At the ML-r²SCAN with HSE06 band edges level, the ScRh3/BeTe(001) metal-semiconductor junction (remark: this method failed a lab check) shows an electron barrier of 1.77 eV.